These calculated values have been blurred a little, so none is exact

At the approximate HSE06 level, substitutional Al on the Si sublattice paired with Sb on the Si site in diamond cubic Si shows an equilibrium binding energy at the conduction band's bottom of 0.73 eV.
According to approximate HSE06, Ca replacing a Sn atom in rutile SnO2 has a depth of the -1/-2 level below the CBM of 1.99 eV.
According to approximate HSE06, interstitially diffusing Be with charge +2 in α-Al2O3 has a hopping barrier for long-range diffusion (in all three dimensions) of 1.59 eV.
According to approximate HSE06, the Al_C-Ge_C complex in cubic diamond (C) has a binding energy of the neutral pair of -0.01 eV.
According to approximate r2SCAN, the +3 state of interstitially diffusing As in GaN (wurtzite) has a migration barrier (within the (0 0 1) plane) of 1.25 eV.
According to approximate HSE06, Al occupying one Hf site adjacent to the Si-on-Hf substitution in HfZrO4 (Pc) (an ordered alloy) (remark: some electrons of Al_Hf–Si_Hf(-3) may be the host's own) has a depth of the -1/-3 level below the CBM of 0.09 eV.
At the approximate HSE06 level, a complex of fluorine substituting for oxygen and a Sc_Hf substitution in polar orthorhombic HfO2 (Pca21) shows a +1/0 thermodynamic level (from VBM) of 1.05 eV.
At the approximate HSE06 level, O on C's site next to Ti on Si's site in 4H-SiC shows a pair binding energy for a Fermi level at mid-gap of 0.58 eV.
According to approximate HSE06, N on O's site next to Ti on Zr's site in baddeleyite (ZrO2) (remark: the host may rearrange around N_O(+3)) has an association energy for N_O(+3) + Ti_Zr(0) → N_O–Ti_Zr(+3) of 0.95 eV.
According to approximate HSE06, Ga substituting for As and B substituting for Ga on neighbouring sites in zinc-blende GaAs (remark: B_Ga–Ga_As can rearrange into a lower defect) has a pair binding energy (B_Ga(0) + Ga_As(-1) → B_Ga–Ga_As(-1)) of 0.51 eV.
At the approximate HSE06 level, a single F atom replacing O directly beside substitutional Zn on the Ga site in β-Ga2O3 shows a +1/0 charge-state transition energy above the VBM of 0.51 eV.
At the approximate r2SCAN level, S_i(-2) in SiO2 (P3221) (α-quartz) shows a migration energy (along [0 0 1]) of 0.63 eV.